Surrogate-model predictions

At the ML-estimated r2SCAN+rVV10 level, In(101) [I4/mmm] on top of MnTiO₃(0001) [R3̄] (remark: this method failed a lab check: work of separation) shows a W_sep of 0.9 J/m^2. According to ML-estimated r2SCAN+rVV10, La₁₀Si₈O₃(101̄0) [P6/mmm] on top of Zr₅Te₆(101̄1) [P3̄m1] has a W_sep of 1.3 J/m^2. At the ML-estimated r2SCAN+rVV10 level, Pna21 BeSiN2(010) on I-42m Ag2BaGeS4(001) shows a W_sep of 1.1 J/m^2. According to ML-estimated r2SCAN+rVV10, Fm-3m ZrN(100) on C2221 Y3TaO7(010) (remark: this method failed a lab check: work of separation) has a W_sep of 1.2 J/m^2. At the ML-estimated r2SCAN+rVV10 level, Zr(101̄0) [P6₃/mmc] on top of TaON(100) [P2₁/c] (remark: this method failed a lab check: work of separation) shows a W_sep of 3.1 J/m^2. According to ML-estimated r2SCAN+rVV10, LuS(100) [Fm3̄m] on top of Pb(100) [Fm3̄m] has a W_sep of 0.9 J/m^2. According to ML-estimated r2SCAN+rVV10, PtSi(011) [Pnma] on top of BaGeO₃(001) [P2₁2₁2₁] (remark: this method failed a lab check: work of separation) has a W_sep of 1.4 J/m^2. According to ML-estimated r2SCAN+rVV10, Be(0001) [P6₃/mmc] on top of SiTe₂(101̄0) [P3̄m1] has a W_sep of 0.7 J/m^2. At the ML-estimated r2SCAN+rVV10 level, Bi₄Se₃(0001) [R3̄m] on top of Ti₅Te₄(110) [I4/m] shows a W_sep of 0.5 J/m^2. According to ML-estimated r2SCAN+rVV10, In(101) on TiC(001) (rock salt structure) (remark: this method has passed no lab check, and failed one on pairs that react) has a W_sep of 1.5 J/m^2. According to ML-estimated r2SCAN+rVV10, Ca₂GeO₄(100) [Pnma] on top of SrMoO₄(101) [I4₁/a] has a W_sep of 1.3 J/m^2. According to ML-estimated r2SCAN+rVV10, Al₆Ge₅(101̄1) [R3̄c] on top of ZnGeN₂(010) [Pna2₁] has a W_sep of 2.5 J/m^2.